ML estimates for materials that may not exist (not calculations)

## Au(001) on CaWO4(001)
ML-r2SCAN+rVV10 results
remark: this method failed a lab check
work of separation: 0.46 J m⁻²

## C26H20N2 [C2], at 300 K
ML-r²SCAN results
κ_lat without phonon-isotope scattering: 1.73 W m-1 K-1

## ZnAl2SnN4 [Pmmm]
ML-r²SCAN results
low-frequency dielectric constant: 10.4

## Nb3Ga [Fm-3m], (211) slab
ML-r²SCAN results
surface formation energy: 2.10 J m⁻²

## La15Sn6Pd5Pt10 [I-4m2]
ML-r²SCAN results
bulk modulus: 82 GPa

## Ca3NbO6 [P21/c]
ML-r²SCAN results
bulk modulus: 120 GPa

## Zr2Ga on H-terminated diamond(111)
ML-r2SCAN with HSE06 band edges results
remark: this method failed a lab check
Schottky barrier to the conduction band: 4.55 eV

## Pr2Pd4TiP3 [P-4m2]
ML-r²SCAN results
unscreened plasma frequency: 2.21 eV

## MgBeTe2 [Pmn2_1]
ML-HSE results
high-frequency dielectric constant ε_∞: 5.90

## CdSe0.375Te0.625/In0.5Ga0.5Sb on In0.25Al0.75Sb(001)
ML-HSE06+SOC results
remark: this method failed a lab check
valence band offset (CdSe0.375Te0.625 relative to In0.5Ga0.5Sb): -0.85 eV

## CsSrNF8 [R3]
ML-r²SCAN results
hole effective mass: 16.3 m0

## Sc4S3 [I-43d]
ML-r2SCAN+rVV10 results
formation energy per atom: -1.77 eV atom⁻¹